Calculated results with some random noise added

A defect pair of B at the Si position and Cl at the C position in 4H-SiC was studied in approximate hybrid DFT (HSE06), where its E_bind (positive if bound) for n-type limit, EF = Ec equals 1.33 eV.